ML-r²SCAN+U gives cubic NdMn3V4O12 (No. 204) an energy of formation of -2.58 eV per atom.
ML-r²SCAN+rVV10 with HSE06 band edges gives Fm-3m RbH(100) on P42/mmc PtS(100) a valence offset (film less substrate) of -1.55 eV.
ML-r2SCAN gives monoclinic C8H22I6N2 (No. 8) an electronic permittivity by r2SCAN of 3.98.
ML-HSE06+SOC gives the AlAs0.3125P0.6875/GaP interface, strained to GaAs (001) (remark: this method failed a lab check) a hole barrier from the first layer into the second of -0.50 eV.
ML-r²SCAN with HSE06 band edges gives Li vacancy in NaLi3SiO4 (I41/a) (in the growth that favours it most) (remark: further charges may be stable) a formation energy with Fermi level in mid gap of 0.04 eV.
ML-r²SCAN with HSE06 band edges gives a Mg-for-Cu substitution in wurtzite-kesterite copper zinc silicon sulfide (under the most favorable growth conditions for the defect) (remark: further charges may be stable) a formation energy with Fermi level in mid gap of 1.07 eV.
ML-r2SCAN gives the (10-14) surface of HfNbN2 (P63/mmc) a work function of 3.45 eV.
ML-r2SCAN predicts that Al23Cu16W5Zr56 metallic glass (remark: a learned potential made the glass) has a density of 6.57 g/cm³.
ML-r2SCAN gives rhombohedral CaMnAl3Fe3O12 (No. 148) an energy of formation of -2.50 eV per atom.
ML-HSEsol gives orthorhombic InCu2Bi3Te7 (No. 21) a static permittivity of 47.6.
ML-r²SCAN+rVV10 gives the (010) face of triclinic Rb2Li2ZrO4 (No. 2) a surface energy of 0.50 J/m².
ML-HSE06+SOC gives the In0.3125Ga0.6875As/MgSe interface, strained to GaAs0.9375P0.0625 (001) (remark: this method failed a lab check) an electron barrier from the first layer into the second of 0.69 eV.
ML-RPBE predicts that the (10-12) face of hexagonal CaRuSb (No. 194) has an adsorption energy of H by RPBE of -0.61 eV.
ML-r2SCAN gives amorphous Fe66Co16Zr12Ga6 (remark: a learned potential made the glass) a formation energy of 0.02 eV/atom.
ML-r²SCAN+rVV10 gives the (113) face of orthorhombic V5As (No. 65) a work function of 4.27 eV.
ML-r2SCAN predicts that Fe3Ca on amorphous Al2O3 (remark: a learned potential made the glass; this method failed a lab check) has an effective work function of 3.34 eV.